These calculated values have been blurred a little, so none is exact.

The approximate r2SCAN result for the (-3/-4) defect level above the top of the valence band of a carbon–strontium defect pair (C$_\text{O}$–Sr$_\text{Hf}$) in hafnium oxide (HfO$_{2}$) (#29) is about 3.65 eV.
For a system consisting of an oxygen–oxygen defect pair (O$_\text{i}$–O$_\text{i}$) in monoclinic hafnium oxide (#14) (remark: O_i–O_i(0) is lower with its parts further apart), the approximate HSE06 (+1/0) defect level above the top of the valence band is about 1.31 eV.
Q: What is the approximate r2SCAN (0/-1) defect level above the top of the valence band for Mg on B's site next to a vacancy of N in h-BN (P63/mmc)? A: about 3.59 eV.
This section concerns Ti on In's site next to interstitial O in bixbyite In2O3 (Ia-3), whose (+2/+1) defect level above the top of the valence band in approximate r2SCAN is about -0.45 eV.
This section concerns Mo on In's site next to N on O's site in bixbyite In2O3 (Ia-3) (remark: the host may rearrange around Mo_In–N_O(+4)), whose (+4/+2) defect level above the top of the valence band in approximate r2SCAN is -0.82 eV.
The predicted (+2/+1) defect level above the top of the valence band for a germanium–oxygen defect pair (Ge$_\text{Si}$–O$_\text{i}$) in alpha-quartz silica, using approximate HSE06, is 0.4 eV.
[approximate PBE0] The (+2/+1) defect level above the top of the valence band for a nitrogen–vacancy defect pair (N$_\text{O}$–Vac$_\text{Y}$) in C-type yttrium oxide is 2.3 eV.
The entry for Ba on Hf's site next to Ta on Hf's site in monoclinic HfO2 (P21/c) records the approximate PBE0 (-1/-2) defect level above the top of the valence band as 5.80 eV.
The (+5/+4) defect level above the top of the valence band obtained with approximate PBE0 for a carbon–vacancy defect pair (C$_\text{O}$–Vac$_\text{O}$) in sapphire (alumina) (remark: C_O–v_O(+5) can rearrange into a lower defect; C_O–v_O(+5) may not be converged; C_O–v_O(+4) may not be converged) is 1.8 eV.
The approximate HSE06 functional places the (+1/-1) defect level above the top of the valence band for a nitrogen–vacancy defect pair (N$_\text{Se}$–Vac$_\text{Se}$) in zinc-blende ZnSe at 1.62 eV.
For a boron–calcium defect pair (B$_\text{Al}$–Ca$_\text{Al}$) in wurtzite aluminum nitride, the approximate HSE06 (0/-1) defect level above the top of the valence band is about 1.86 eV.
